According to ML-r2SCAN, a-Al₀.₄₃Ti₀.₃₅Si₀.₂₂O₁.₇₈₅ (remark: a learned potential made the glass) has an estimated bandgap energy with band tails included of 3.05 eV.

At the ML-r2SCAN level, orthorhombic La₇Al₄Ge₆ (Cmmm, no. 65) shows an estimated electronic band gap of 0.00 eV.

At the ML-r2SCAN level, tetragonal Mo₄CoRh (P4/mcc, no. 124) shows an estimated electronic band gap of 0.00 eV.

According to ML-r2SCAN, trigonal ScRhSb₂ (P-3m1, no. 164) has a Drude plasma energy ħΩ_p of 3.65 eV.

According to ML-r2SCAN+U+rVV10, monoclinic Si₅MgO₁₂ (C2/m, no. 12) (remark: without LO-TO splitting) has a highest Γ-point phonon frequency of 1226 cm-1.

According to ML-r2SCAN, a-Si₀.₈₂Al₀.₁₄Y₀.₀₄OxNy (N/(N+O) = 0.07) (remark: a learned potential made the glass) has a formation energy E_f of -2.80 eV/atom.

According to ML-r2SCAN+rVV10, the iridium ditelluride/1L zirconium diselenide junction has a work per unit area to rigidly separate the interface of 0.30 J/m2.

According to ML-r2SCAN+rVV10, cubic WMoTeSe₃ (F-43m, no. 216) has an effective mass of a hole (m*h) of 1.13 mₑ.

According to ML-r2SCAN with HSE06 band edges, Nb3Ga on GaN(000-1) (remark: this method failed a lab check) has an electron injection barrier of 0.78 eV.

At the ML-r2SCAN level, an AgTc/a-Al₂O₃ gate stack, interfacial oxygen 4.5 nm⁻² (remark: a learned potential made the glass; this method failed a lab check) shows a metal gate effective work function of 5.12 eV.

According to ML-r2SCAN, trigonal BaCrTeO₆ (P-31c, no. 163) has an effective mass of a hole (m*h) of 7.7 mₑ.

At the ML-r2SCAN level, CaRh2GaSi (P4/nmm) shows a bulk elastic modulus of 134 GPa.

According to ML-r2SCAN+rVV10 with HSE06 band edges, the iron (110)/Sr-ended orthorhombic perovskite-structured strontium zirconate (010) interface has an electron injection barrier of 1.41 eV.

At the ML-r2SCAN level, orthorhombic Ba₃Al₂N₄(0 0 1) surface (Pnna, no. 52) shows an E_vac − E_VBM of 1.55 eV.

According to ML-r2SCAN+rVV10, monoclinic Yb₃Cd₂Au₁₀(1 1 0) surface (P2/m, no. 10) has a surface energy σ of 1.14 J/m2.

According to ML-r2SCAN+rVV10, the (010) surface of MgZn2Te2Se (Cmc21) (from the bulk band edges) has an E_vac − E_VBM of 5.81 eV.

According to ML-r2SCAN, Ni₂Ga₃ on a H-terminated diamond (110) substrate has an interfacial energy σ of 0.45 J/m2.

According to ML-r2SCAN, monoclinic La₂W₃O₁₂ (C2/c, no. 15) has an electron effective mass of 3.4 mₑ.

At the ML-r2SCAN level, orthorhombic ScWO₄(1 0 1) surface (Cmmm, no. 65) shows a surface energy σ of 1.16 J/m2.

At the ML-HSE06 level, interstitial Al in InAlP2 (I-42d) (remark: further charges may be stable) shows a charge-state transition level (0/+) referenced to the VBM of 2.31 eV.

According to ML-r2SCAN+rVV10, bilayer MgTeO₃(H₂O) (remark: this method failed a lab check) has a work of separation of 0.389 J/m2.

At the ML-r2SCAN level, a dilute Si solute in V (I41/amd) shows a solution energy relative to the elemental solute of -1.62 eV.

According to ML-r2SCAN+rVV10, a-Ta₀.₆₆Ge₀.₁₈P₀.₁₆O₂.₄₁ (remark: a learned potential made the glass) has a gravimetric density of 6.02 g/cm³.

According to ML-r2SCAN+rVV10, tetragonal CsNi₄Ge₃(1 0 2) surface (P4/mmm, no. 123) has a work function Φ of 3.53 eV.

At the ML-r2SCAN with HSE06's shift level, amorphous Ge47Ti26Se22Ta5 oxide (remark: a learned potential made the glass; this method failed a lab check) shows an estimated Tauc gap energy ET of 4.45 eV.

According to ML-r2SCAN+rVV10, bilayer NbOsS₄ (remark: this method failed a lab check) has a work of separation of 0.370 J/m2.

According to ML-r2SCAN+rVV10, Be2LaAgSe4 (P2/m) has an effective mass of a hole (m*h) of 0.55 mₑ.

At the ML-r2SCAN+rVV10 level, tetragonal YNi₂ (I4/mmm, no. 139) shows an elastic shear modulus of 38.7 GPa.

At the ML-r2SCAN with HSE06's shift level, amorphous Hf75Zr25 oxynitride with 41% N (remark: a learned potential made the glass; this method failed a lab check) shows an estimated Tauc gap energy ET of 3.28 eV.

According to ML-HSE06, PbS2 (P1) has a heat of formation of -0.26 eV/atom.

According to ML-r2SCAN, an amorphous SiO₂/HfO₂ gate stack with 50% Tb–50% Tm oxide dipole layer (remark: a learned potential made the glass; this method failed a lab check; the HfO2 is largely crystalline) has a ΔVT of -0.329 V.

According to ML-r2SCAN, orthorhombic CsRb₂Be₆As₃Cl₆ (Pnma, no. 62) has an electron effective mass of 0.66 mₑ.